ML estimates for known or invented materials

R-3m PdCoO2(01-12) on F-43m SiGe(110); ML-r2SCAN+rVV10 with HSE06 band edges (remark: this method failed a lab check); p-type Schottky barrier height 0.35 eV